ML-r²SCAN+rVV10 predicts that LiRbGd2Te4 (P-6m2, hexagonal) has an ab-plane hole mass of 0.62 mₑ.

ML-r²SCAN+rVV10 predicts that YMnF7 (P-1, triclinic) has a first-moment Debye temperature of 598 K.

ML-r²SCAN with spin–orbit coupling predicts that C11H7ClFN3O (P-1, triclinic) has a spin splitting ΔEVB of 0.00 meV.

ML-r²SCAN shifted to the HSE06 gap gives ScTiRuO6 (P-31c, trigonal) an optical birefringence at 589 nm of 0.248.